Machine-learning estimates, not calculations

| compound | theory | work of separation [J/m²] |
|---|---|---|
| cubic V3Ge (111)/trigonal HfTe2 (0001) | estimated r²SCAN+rVV10 | 1.97 |